| compound | symmetry | theory | remark | highest-frequency Γ mode without LO–TO splitting [1/cm] |
|---|---|---|---|---|
| MnSe3Zr | P-1, no. 2 | ML-r²SCAN+rVV10 | without LO-TO splitting | 244 |
| Mg2AlVO6 | R3 | ML-r2SCAN | without LO-TO splitting | 786 |
| Ta2C | P-3m1 | ML-r2SCAN | without LO-TO splitting | 647 |
| K2NpSe3 | C2/m, no. 12 | ML-r²SCAN+rVV10 | without LO-TO splitting | 194 |
| BaCd2Te3 | Cc | ML-r²SCAN+rVV10 | without LO-TO splitting | 158 |
| ordered CdTe0.8Se0.2 | Imm2, no. 44 | ML-r²SCAN+rVV10 | without LO-TO splitting | 182 |
| ThSi | Cmcm | ML-r2SCAN | without LO-TO splitting | 295 |
| BeK4Se8Si2Zn | Fddd, no. 70 | ML-r²SCAN+rVV10 | without LO-TO splitting | 541 |
| CuCaLa2Ga2O8 | Pm | ML-r2SCAN | without LO-TO splitting | 700 |
| Zn3Cd2Hg5Se10 | Cm | ML-HSEsol | without LO-TO splitting | 228 |
| Ba2HfO6Sn | Fm-3m, no. 225 | ML-r2SCAN | without LO-TO splitting | 786 |
| F6LiMnTi | Cm, no. 8 | ML-r²SCAN+U | without LO-TO splitting | 574 |
| AsCo4PTi | Fm-3m, no. 225 | ML-r2SCAN | without LO-TO splitting | 402 |
| AcBO3 | Pnma, no. 62 | ML-r2SCAN | without LO-TO splitting | 1346 |
| FKO2Zn2 | R3m, no. 160 | ML-r2SCAN | without LO-TO splitting | 597 |
| BaCa5Mg15O24Ra3 | Pma2, no. 28 | ML-r2SCAN | without LO-TO splitting | 718 |
| NaNb3O16Rb4S2 | P21, no. 4 | ML-r2SCAN | without LO-TO splitting | 1156 |
| LiS4ScZr | P-1, no. 2 | ML-r2SCAN | without LO-TO splitting | 376 |
| Ag2Ta | Fd-3m, no. 227 | ML-r2SCAN | without LO-TO splitting | 233 |
| AgAuCaY | F-43m, no. 216 | ML-r2SCAN | without LO-TO splitting | 166 |
| LaMg2Cl6 | C2/m | ML-r2SCAN | without LO-TO splitting | 310 |
| Ac4O10SnTi | Pmn21, no. 31 | ML-r²SCANh | without LO-TO splitting | 770 |
| ClO2Sb | I-4c2, no. 120 | ML-r²SCAN+rVV10 | without LO-TO splitting | 795 |
| LiCl·H2O | Cmcm | ML-r2SCAN | without LO-TO splitting | 3546 |
| LuMg2Cu2Sn2Rh | P-6m2 | ML-r2SCAN | without LO-TO splitting | 260 |
| CsNdNb2O7 | P21/m | ML-r2SCAN | without LO-TO splitting | 912 |
| Cu2O5Sn2 | P-1, no. 2 | ML-r2SCAN | without LO-TO splitting | 721 |
| B2NiO6Pt | R-3, no. 148 | ML-r2SCAN | without LO-TO splitting | 1266 |
| Li2Tl6H2O4·2H2O | C2/m, no. 12 | ML-r2SCAN | without LO-TO splitting | 3365 |
| AlAu3Mg2S8 | R-3m, no. 166 | ML-r2SCAN | without LO-TO splitting | 402 |
| LaLuO5Sn | Cmm2, no. 35 | ML-r²SCAN+U | without LO-TO splitting | 705 |
| Bi2La4Se9 | Pnma, no. 62 | ML-r²SCAN+rVV10 | without LO-TO splitting | 209 |